| Crystal | Space group | Case | Method | Remark | ε(+1/0) − E$_v$ [eV] |
|---|---|---|---|---|---|
| scandium vanadate | I4$_1$/amd | vanadium vacancy | ML-r²SCAN with HSE06 band edges | further charges may be stable | 2.32 |
| magnesium fluoride | P4$_2$/mnm | fluorine-site sulfur | ML-r²SCAN with HSE06 band edges | further charges may be stable | 3.05 |
| MgBe3Te4 | P-43m | Te on Mg's site | ML-HSE06 | further charges may be stable | 0.80 |
| Ag2SrSiO4 | I-4m2 | F on O's site | ML-r²SCAN with HSE06 band edges | further charges may be stable | 2.00 |
| PtAlNbO6 | P42nm | Nb vacancy | ML-HSE06 | further charges may be stable | 0.42 |
| Li$_6$CaHf$_4$Se$_{12}$ | P2 | selenium-site fluorine | ML-r²SCAN with HSE06 band edges | further charges may be stable | 1.99 |
| BaTeSe$_3$ | Pnma | selenium vacancy | ML-r²SCAN+rVV10 with HSE06 band edges | further charges may be stable | 0.55 |
| LaCeH$_2$Se$_2$ | P$\bar{6}$m2 | lanthanum-site magnesium | ML-HSE06 | further charges may be stable | 0.33 |
| silver selenide | I4/m | silver interstitial | ML-HSE06 | further charges may be stable | 1.37 |
| lanthanum aluminate | R$\bar{3}$c | lanthanum-on-aluminum antisite defect | ML-r²SCAN with HSE06 band edges | further charges may be stable | 0.92 |
| NaZn$_2$GaSe$_4$ | I$\bar{4}$2m | selenium-site nitrogen | ML-DD-RSH-CAM | further charges may be stable | 0.57 |
| Sr$_3$P$_{14}$ | P2$_1$/c | phosphorus-site oxygen | ML-DD-RSH-CAM | further charges may be stable | 1.70 |
| YAsSe4 | I41/amd | interstitial H | ML-r²SCAN with HSE06 band edges | further charges may be stable | 1.01 |
| tetragonal inverse spinel magnesium orthostannate | - | tin vacancy | ML-r²SCAN with HSE06 band edges | further charges may be stable | 1.55 |
| indium niobate | P2/c | interstitial hydrogen | ML-DD-RSH-CAM | further charges may be stable | 4.91 |
| AgLa$_2$AsS$_2$ | I$\bar{4}$m2 | silver-site dysprosium | ML-HSE06 | further charges may be stable; 4f levels left out | 0.91 |
| MgIn$_2$GeAs$_4$ | Imm2 | indium-on-magnesium antisite defect | ML-HSE06 | further charges may be stable | 0.75 |
| ordered AlSb$_{0.75}$As$_{0.25}$ | P$\bar{4}$3m | aluminum-site silicon | ML-r²SCAN+rVV10 with HSE06 band edges | further charges may be stable | 1.38 |
| C$_2$N$_2$S | P$\bar{3}$m1 | nitrogen-site oxygen | ML-HSE06 | further charges may be stable | 1.47 |
| lithium thioindate | Pna2$_1$ | sulfur interstitial | ML-HSE06 | further charges may be stable | 0.75 |
| AgBiSCl2 | Cmcm | Mg on Ag's site | ML-r²SCAN with HSE06 band edges | further charges may be stable | 1.92 |
| La4Al2O9 | P21/c | Ge on Al's site | ML-HSE06 | further charges may be stable | 4.76 |
| NASICON-type RbSn$_2$(PO$_4$)$_3$ | - | oxygen-site nitrogen | ML-r²SCAN with HSE06 band edges | further charges may be stable | 1.38 |
| ordered Ge$_{0.1875}$Si$_{0.8125}$ | P1 | germanium-site antimony | ML-HSE06 | further charges may be stable | 1.07 |